Predictions of a model fitted to DFT for possibly hypothetical materials (not first-principles results):

TlTiSn2O6 (space group P21)
functional: ML-r2SCAN meta-GGA
elastic shear modulus: 45 GPa

β-Al0.5In0.5GaO3/β-Al1.25In0.5Ga0.25O3 heterostructure, (−201) orientation, at the in-plane lattice constant of β-Ga2O3
functional: an ML model of a dielectric-dependent hybrid+SOC
remark: this method failed a lab check
VBO (β-Al0.5In0.5GaO3 relative to β-Al1.25In0.5Ga0.25O3): 0.3 eV

Ta5C4 (space group Pmn2_1, orthorhombic), (010) slab
functional: ML-r2SCAN meta-GGA
vacuum work function: 3.8 eV

trigonal SrMg2N2 (0001) deposited on cubic LiBr (100)
functional: ML-r²SCAN+rVV10
remark: this method failed a lab check
separation work: 0.5 J/m^2

MnGeBr4 (space group C2/m, monoclinic)
functional: ML-r²SCAN+U+rVV10
me*: 0.6 m₀

orthorhombic KCaF3 (space group Pnma, orthorhombic), Ca-site Li
functional: ML-HSE06 hybrid DFT
remark: further charges may be stable
transition level ε(0/-1) measured from the VBM: 1.5 eV

Fr4FeS4 (space group P4_2/nmc, tetragonal)
functional: ML-r²SCAN+rVV10
mh*: 3.1 m₀

Fe (space group I-43m), dilute Cu solute
functional: ML-r2SCAN meta-GGA
heat of solution ΔH_sol from the pure element: 0.5 eV

ZnSe (001) covered by Y3Si5
functional: ML-r2SCAN meta-GGA
energy per unit interface area: -0.6 J/m^2

hexagonal Ru (10-10) on a hexagonal GaN (11-20) substrate
functional: ML-r²SCAN+rVV10 with HSE06 band edges
remark: this method failed a lab check
Schottky barrier to the conduction band: 1.3 eV

amorphous As24B24Se52 (at.%)
functional: ML-r²SCAN+rVV10
remark: a learned potential made the glass
Young's modulus: 20 GPa

Cc Cu2SiS3(010) on Pnna GeAsSe(001)
functional: ML-r²SCAN+rVV10 with HSE06 band edges
VBO (Cu2SiS3 relative to GeAsSe): 0.5 eV